According to ML-r²SCAN shifted to the HSE06 gap, rhombohedral Nb₂SrF₁₂ (R3m, No. 160) has an onset of direct absorption at 1 per μm of 7.37 eV. According to ML-r²SCAN+U, monoclinic Cu₂ZnMn₃Mg₂O₁₁ (Cc, No. 9) has a zero point energy of 72.8 meV/atom. According to ML-r2SCAN, Co5Ni3Sn2 (Cmcm) has a formation energy with spin-orbit coupling of 0.04 eV/atom. According to ML-r²SCAN+rVV10 and r²SCAN, monoclinic InTmO₃ (P2₁/m, No. 11) has a strongest infrared line's intensity of 854 km/mol. According to ML-r2SCAN, orthorhombic Co₃Th₂ (Immm, No. 71) has a reflectance (650 nm) of 62.4 %. According to ML-r2SCAN, Zr2MnCu (Amm2) has a lowest plasmon of 15.3 eV. According to ML-r2SCAN, orthorhombic AlZn₅Ag₂ (Pbam, No. 55) has an absorption of a small sphere in water (400 to 700 nm) of 8.52 μm²/μm³. According to ML-r²SCAN shifted to the HSE06 gap, CsSmP4O12 (P21/c) has a refractive index at 589 nm of 1.63.